Formula & Functional & Remark & Work of separation [J/m²] \\
\hline
Pm-3n Nb3Pt(111) on C2/m As2Te3(201) & ML-r2SCAN+rVV10 & this method failed a lab check & 3.25 \\
P4$_{2}$/mnm MoO$_{2}$(101)/Fm$\bar{3}$m CaO(100), coincidence cell 2 & ML-r2SCAN+rVV10 & this method failed a lab check & 1.13 \\
Fm$\bar{3}$m Pt(110)/Pm$\bar{3}$m ZrRu(110), coincidence cell 2 & ML-r2SCAN+rVV10 & this method failed a lab check & 5.14 \\
P$\bar{3}$m1 Pr$_{2}$O$_{2}$Se(01$\bar{1}$1)/Fm$\bar{3}$m Ba$_{2}$MgWO$_{6}$(111) & ML-r2SCAN+rVV10 & this method failed a lab check & 0.93 \\
P2$_{1}$/m TiS$_{3}$(001)/F$\bar{4}$3m AlSb(110) & ML-r2SCAN+rVV10 & this method failed a lab check & 0.33 \\
P2$_{1}$3 CoSi(100)/P2$_{1}$3 ZrOS(100), coincidence cell 2 & ML-r2SCAN+rVV10 & this method failed a lab check & 2.05 \\
P4/mbm YB4(100) on R-3m Sr2NBr(0001) & ML-r2SCAN+rVV10 & this method failed a lab check & 0.74 \\
Pm-3m SrMg(110) on Fm-3m GeTe(110) & ML-r2SCAN+rVV10 & this method failed a lab check & 1.54 \\
P63/m Si3N4(0001) on Pbam Ca2SnO4(010) & ML-r2SCAN+rVV10 & this method failed a lab check & 3.21 \\
P$\bar{3}$m1 ZrSe$_{2}$(0001)/P2$_{1}$/c ZrO$_{2}$(111) & ML-r2SCAN+rVV10 & this method failed a lab check & 0.40 \\
P4$_{2}$/mnm ZnF$_{2}$(101)/P2$_{1}$3 FeSi(110) & ML-r2SCAN+rVV10 & this method failed a lab check & 1.26 \\
Fm$\bar{3}$m Co$_{2}$FeAl(111)/P$\bar{1}$ In$_{4}$Sn$_{3}$O$_{12}$(001) & ML-r2SCAN+rVV10 & this method failed a lab check & 2.81 \\
C2/m Nb$_{2}$Se(001)/I4$_{1}$/amd GdVO$_{4}$(110) & ML-r2SCAN+rVV10 & this method failed a lab check & 0.86 \\
Pm$\bar{3}$m TiRe(110)/I4$_{1}$/amd TbVO$_{4}$(100) & ML-r2SCAN+rVV10 & this method failed a lab check & 1.84 \\
Fd$\bar{3}$m Si(111)/P2$_{1}$ HfZrO$_{4}$(001) [ferroelectric hafnia (100)], coincidence cell 2 & ML-r2SCAN+rVV10 & this method failed a lab check & 1.78 \\
P6$_{3}$mc GaN(10$\bar{1}$0)/I4$_{1}$/amd Mg$_{2}$NF(001) & ML-r2SCAN+rVV10 & this method failed a lab check & 1.75 \\
Fddd Sc$_{2}$Se$_{3}$(001)/I4/mmm Sr$_{2}$ZnN$_{2}$(110) & ML-r2SCAN+rVV10 & this method failed a lab check & 1.06 \\
I4$_{1}$/amd WB(001)/R$\bar{3}$m SrCN$_{2}$(01$\bar{1}$2) & ML-r2SCAN+rVV10 & this method failed a lab check & 0.94 \\
Pm$\bar{3}$m HoMg(111)/F$\bar{4}$3m GaAs(110) & ML-r2SCAN+rVV10 & this method failed a lab check & 2.51 \\
Fm$\bar{3}$m Cu(100)/Ia$\bar{3}$ Gd$_{2}$O$_{3}$(110) & ML-r2SCAN+rVV10 & this method failed a lab check & 1.18 \\
P6$_{3}$/mmc Co(0001)/R$\bar{3}$m YOF(0001) & ML-r2SCAN+rVV10 & this method failed a lab check & 0.47 \\
R$\bar{3}$c Ga$_{2}$O$_{3}$(10$\bar{1}$1)/C222$_{1}$ Y$_{3}$TaO$_{7}$(100), coincidence cell 3 & ML-r2SCAN+rVV10 & this method failed a lab check & 1.84 \\
Fm$\bar{3}$m Li$_{2}$Se(110)/P$\bar{3}$m1 CaO$_{2}$H$_{2}$(0001) & ML-r2SCAN+rVV10 & this method failed a lab check & 0.47 \\
Pnnm RuP$_{2}$(001)/Fm$\bar{3}$m Cu(110) & ML-r2SCAN+rVV10 & this method failed a lab check & 2.96 \\